These calculated values have been blurred a little, so none is exact.

When a V_Al-Zr_Al pair in w-aluminum nitride (remark: v_Al can rearrange into a lower defect) is treated with approximate HSE06, the binding energy Eb for neutral pair from neutral constituents (positive if bound) is about 4.8 eV.
The table lists the approximate HSE06 binding energy Eb for neutral pair from neutral constituents (positive if bound) for a Ge_Si-Ga_Si pair in 4H-silicon carbide as 0.4 eV.
For interstitial H next to interstitial H in beta-Si3N4 (P63/m), we find the approximate HSE06 binding energy Eb for neutral pair from neutral constituents (positive if bound) to be about 4.0 eV.
In this work, the binding energy Eb for neutral pair from neutral constituents (positive if bound) for a Zn_Si-Al_Si pair in diamond cubic silicon at the approximate HSE06 level is 0.9 eV.
With approximate HSE06, the binding energy Eb for neutral pair from neutral constituents (positive if bound) for a Ti_Al-C_N pair in w-aluminum nitride is about 3.1 eV.
This section concerns Ba on Hf's site next to interstitial H in monoclinic HfO2 (P21/c) (remark: the host may rearrange around Ba_Hf(0)), whose binding energy Eb for neutral pair from neutral constituents (positive if bound) in approximate HSE06 is 4.17 eV.
If approximate HSE06 is used for a N_As-Ga_As pair in ZB gallium arsenide, the resulting binding energy Eb for neutral pair from neutral constituents (positive if bound) is 0.1 eV.
Note that the approximate HSE06 binding energy Eb for neutral pair from neutral constituents (positive if bound) for a V_Ge-In_Ge pair in diamond-cubic germanium is about 1.95 eV.
Checked the approximate HSE06 binding energy Eb for neutral pair from neutral constituents (positive if bound) for a Ta_Zr-Sr_Zr pair in m-zirconium dioxide (remark: the host may rearrange around Sr_Zr(0)) and got about 3.67 eV.
System: a Ti_Zr-C_O pair in monoclinic zirconium dioxide (P2₁/c); functional: approximate HSE06; binding energy Eb for neutral pair from neutral constituents (positive if bound): about 0.8 eV.
For a system consisting of Si on C's site next to a vacancy of C in C (Fd-3m), the approximate HSE06 binding energy Eb for neutral pair from neutral constituents (positive if bound) is 5.6 eV.
This section concerns an Oᵢ-Nᵢ pair in diamond cubic silicon, whose binding energy Eb for neutral pair from neutral constituents (positive if bound) in approximate HSE06 is about 1.38 eV.
The approximate HSE06 result for the binding energy Eb for neutral pair from neutral constituents (positive if bound) of a Ge_Y-Al_Y pair in cubic yttria is 0.3 eV.
The binding energy Eb for neutral pair from neutral constituents (positive if bound) that approximate HSE06 assigns to a V_Al-F_O pair in rhombohedral perovskite LAO (remark: the host may rearrange around F_O–v_Al(0)) is about 4.67 eV.
The binding energy Eb for neutral pair from neutral constituents (positive if bound) obtained with approximate HSE06 for a N_C-N_C pair in cubic diamond (carbon) is 3.86 eV.
